Machine-learned estimates follow: all values approximate what the named method would give, and none is a calculation or measurement. Some random noise has been added.

The surrogate DFT-r2SCAN value of the interfacial segregation energy (energy at the preferred interface site, taking the semiconductor interior as zero) for a single Sc interstitial placed at the PtSi-on-SiGe(110) interface (remark: an idealized interface) is -3.24 eV.
Entry for Ge on a host lattice site at the interface between ZrSi₂ and Si(110) (remark: an idealized interface): surrogate DFT-r2SCAN best-site segregation energy = about -0.1 eV.
Surrogate DFT-r2SCAN segregation energy for the P-on-Si substitution at the boundary between SiGe(110) and a film of RuO₂ (remark: an idealized interface): -1.12 eV.
Surrogate DFT-r2SCAN minimum segregation energy (interface minus semiconductor interior, at the most favourable site) for one W atom in an interstitial position at the plane of contact between a-Zr₀.₉Al₀.₁O₁.₉₅ and Si(001) (remark: an idealized interface; a learned potential made the glass): -0.1 eV.
For substitutional Se located at the Si(111)/ErAu boundary (remark: an idealized interface), the best-site segregation energy (interface minus semiconductor interior) expected from surrogate DFT-r2SCAN is about -4.4 eV.
Surrogate DFT-r2SCAN puts the segregation energy (energy change on moving the dopant from inside the semiconductor to its most stable interface site) for a single H interstitial where a-TiO₂ meets Si(001) (remark: an idealized interface; a learned potential made the glass) at -0.96 eV.
System: P occupying one Si site at the a-La₀.₈Si₀.₂O₁.₆/Si(001) interface (remark: an idealized interface; a learned potential made the glass); functional: surrogate DFT-r2SCAN; interface segregation energy (referenced to the dopant inside the semiconductor, negative if the best interface site attracts it): -1.1 eV.
For the dopant segregation energy for a single Au interstitial at the junction of HfGa₃ and Si(110) (remark: an idealized interface), the surrogate DFT-r2SCAN value is -3.20 eV.
As for one C atom in place of a host Si atom at the boundary between Si(111) and a film of Mo₃Ge (remark: an idealized interface), the bulk-to-interface segregation energy with surrogate DFT-r2SCAN comes out at -0.61 eV.
